Learned estimates of DFT results for real and hypothetical materials.

cubic BaZrO3(110) on top of cubic HfO2(111) | ML-r²SCAN+rVV10 with HSE06 band edges | valence band lineup (film measured from the substrate): -0.30 eV
TiCu4Sn (F-43m) | ML-DFT-r2SCAN | intraband plasma frequency: 2.28 eV
Hf7SnO16 (P-1), (11-3) surface, from the bulk band edges | ML-DFT-r2SCAN | valence band maximum below the vacuum level: 7.15 eV
Zn2Pd5Si (Pbam, No. 55), paired Si-on-Pd and Pd-on-Si antisites, charge: 0 | ML-DFT-r2SCAN | formation energy of a close antisite pair: 2.20 eV
KNbxSb1−xO3 (x = 0.25)/NaNbxSb1−xO3 (x = 0.75) heterojunction, strained to NaTaO3 (001) | an ML model of a dielectric-dependent hybrid with spin–orbit coupling (remark: this method failed a lab check) | conduction band lineup (second layer measured from the first layer): 0.40 eV
Ta6In3AuSeS12 (P-1), (100) surface | an ML model of the study of adsorption in HSE06 (starting from r²SCAN's structures) | ΔE_ads(CO) at the HSE06 level: -0.32 eV
V2ZrLuO6 (P1, No. 1) | ML-r²SCAN+U | effective mass (holes): 11.5 m_0
crystalline Ta3CrN4 on amorphous Al2O3 with 2 O/nm² between them | ML-DFT-r2SCAN (remark: a learned potential made the glass; this method failed a lab check) | effective work function: 5.36 eV